Surrogate-model predictions for known or invented materials:

With ML-DFT-r2SCAN, we obtain for crystalline ScWN2 on amorphous Al2O3 (remark: a learned potential made the glass; this method failed a lab check) an eWF of 4.15 eV.
With ML-DFT-r2SCAN, we obtain for the GaScO<sub>3</sub>(0001) surface in R-3, #148 an E<sub>vac</sub> − E<sub>VBM</sub> of 6.76 eV.
Calculations on P63/mmc Ho(10-10) on R-3m Bi2Te3(0001) with ML-r²SCAN+rVV10 with HSE06 band edges (remark: this method failed a lab check; 4f levels left out) yield a Schottky barrier Φ<sub>n</sub> of -0.49 eV.
With an ML model of a learned potential, we obtain for a-As<sub>22</sub>Ge<sub>25</sub>S<sub>53</sub> a density (d) of 3.11 g/cm³.
Calculations on K (110) deposited on LiNbO<sub>3</sub> (11−20) (lithium niobate type) with ML-r²SCAN+rVV10 with HSE06 band edges yield a Schottky barrier Φ<sub>n</sub> of 0.27 eV.
Calculations on Ti<sub>4</sub>Sn<sub>3</sub>PtO<sub>16</sub> in Pmn2<sub>1</sub>, #31 with ML-DFT-r2SCAN (remark: without LO-TO splitting) yield an ω<sub>max</sub>(Γ) of 802 cm^-1.
With ML-r²SCAN with HSE06 band edges, we obtain for Y5Sn3 on GaN(10-10) (remark: this method failed a lab check) a Schottky barrier Φ<sub>n</sub> of 0.86 eV.
Calculations on a-ZrO<sub>2</sub> with a CrIr overlayer, with 7 O/nm² at the interface with ML-DFT-r2SCAN (remark: a learned potential made the glass) yield a work of separation with slabs frozen at the interface geometry of 2.74 J m-2.
Calculations on Zn migration by the vacancy mechanism in Li2Sr3Zn2P4 in P-3m1 (charge: 2, path: the easiest) with ML-HSE06 on a learned potential's paths yield a migration energy barrier of 1.36 eV.
With ML-DFT-r2SCAN, we obtain for Ca2Zn3Al5 in P-4m2 a Drude plasma energy ħΩ_p of 4.94 eV.
With ML-DFT-r2SCAN, we obtain for the PtSiS(001) surface in Pbca, #61 (from the bulk band edges) an E<sub>vac</sub> − E<sub>VBM</sub> of 6.09 eV.
With ML-DFT-r2SCAN, we obtain for Sr<sub>18</sub>Mg<sub>4</sub>InCo<sub>2</sub>Ag<sub>2</sub> in P1, #1 a formation energy from the elements of -0.02 eV per atom.